Q: What does ML-r²SCAN+U give for triclinic Mn$_{5}$CrP$_{6}$O$_{24}$ [P1, triclinic]?
A: The ΔE to next VB (same spin) is 0.23 eV.